Neither calculated nor measured, every value below is a machine-learned model's estimate of what the named method would find. Some random noise has been added.

For a system consisting of V(110) on PbF₂(111) (fluorite structure) with 4.4e14 boron atoms per square centimetre where the two meet (remark: not checked against measurements), the estimated r2SCAN meta-GGA relaxed separation work is 1.6 J m-2.
In this work, the separation energy per unit area (after relaxation, impurity kept on the side that minimizes the energy) for Au(111) on HfN(110) (rock salt structure) with a sheet density of 9.7e14 boron atoms per cm² where the two meet (remark: this method has passed no lab check, and failed one on pairs that react) at the estimated r2SCAN+rVV10 level is 2.3 J m-2.
At the estimated HSE06 hybrid DFT level, the binding energy (positive if they attract) (between neutral defects) for a gold interstitial defect complexed with fluorine replacing oxygen in cuprite (cuprous oxide) is 2.9 eV.
Our estimated HSE06 hybrid DFT estimate of the binding energy (positive if they attract) (between neutral defects) for the As_Y–Se_O center in cubic yttrium(III) oxide (Ia-3, #206) is about 1.0 eV.
Applied to cobalt at an interstitial site placed at the BaGe-on-Si(100) interface (remark: an idealized interface), estimated r2SCAN meta-GGA gives the dopant segregation energy as -1.2 eV.
Entry for iron at an interstitial site attached to a dopant-vacancy complex of composition BiV in diamond-cubic Ge (Fd-3m): estimated HSE06 hybrid DFT trap binding energy (last interstitial only, all species neutral, positive if trapped) = 3.10 eV.
The entry for Ru(0001) deposited over 8.6e14 carbon atoms per square centimetre on TaN(112̄0) (ε-TaN structure) (remark: not checked against measurements) records the estimated r2SCAN meta-GGA impurity-modified work of separation as 2.2 J m-2.
As for a defect pair of a platinum-for-zirconium substitution and a ruthenium-for-zirconium substitution in monoclinic ZrO₂ (P2₁/c), the pair binding energy (neutral pair from neutral constituents, energy released on pairing) with estimated HSE06 hybrid DFT comes out at 0.6 eV.
